Machine-learning estimates for possibly hypothetical materials (not first-principles results).

We ran ML-r2SCAN on GaIr₂Mg₉ in I4₁/amd, #141 and found that its reflectance (λ = 450 nm) is 61 %.

When CaYAl₃O₇ in P2₁, #4 is calculated with ML-r²SCAN shifted to the HSE06 gap, the E_onset (direct absorption, α = 1/μm) is 6.4 eV.

We ran ML-r2SCAN on Y₂ScPt₃P₄ in P4̄m2, #115 and found that its ħω_p (intraband, unscreened) is 3.3 eV.

We ran ML-r2SCAN on SrCaGaPb₄Au₃ in Cmc2₁, #36 and found that its lowest plasma frequency ωp is 2.4 eV.

We ran ML-r2SCAN on La₂NiGe₂ in P6₃/mmc, #194 and found that its vibrational contribution to the free energy at 200 K is -8 meV/atom.

When Na5SbTe3S in Cc is calculated with ML-r²SCAN shifted to the HSE06 gap with spin–orbit coupling, the refractive index n (λ = 589 nm) is 3.0.

We ran ML-r²SCAN+rVV10 on rutile IrO₂(100)/trigonal SnO₂(011̄1) and found that its potential step due to the interface dipole is 0.0 eV.

We ran ML-r2SCAN on Pb₂OsO₆ in P4₂/mnm, #136 and found that its net magnetization is 0.00 μ_B/atom.

When a V_Ti⁰ center in titanium(IV) oxide (TiO₂) in P4₂/mnm, #136 (Ti-rich) is calculated with ML-r2SCAN, the net magnetic moment change Δμ is 2.0 Bohr magnetons.

We ran ML-r²SCAN with spin–orbit coupling on Ca(SbF6)F in P-1 and found that its k-linear spin-splitting coefficient of the valence band is 0.000 eV Å.

When ZnBe₃O₄ in C2/m, #12 is calculated with ML-r2SCAN, the estimated Eg (direct) is 4.6 eV.

We ran ML-r2SCAN on Zr₁₂P₃Ir₈Au₂C₁₀(010) in Cmmm, #65 and found that its directionally averaged tensile surface stress is 1.9 N/m.